Estimates for ideal, clean interfaces

Within ML-predicted r2SCAN+rVV10, the Nb2Se9 (001) (P-1)/ThCl4 (001) (I4_1/amd) interface is found to have a work of interfacial separation of 0.24 J/m².
Pa-3 PdSb2(111) on Fm-3m Cu(111) was studied in ML-predicted r2SCAN+rVV10, where its work of interfacial separation equals 2.25 J/m².
Within ML-predicted r2SCAN+rVV10, the TaN (10-11) (P-62m)/ZrH2 (101) (I4/mmm) interface is found to have a work of interfacial separation of 2.89 J/m².
the V2MoO8 (010) (Cmm2)/ZrO2 (111) (Fm-3m) interface was studied in ML-predicted r2SCAN+rVV10, where its work of interfacial separation equals 1.2 J/m².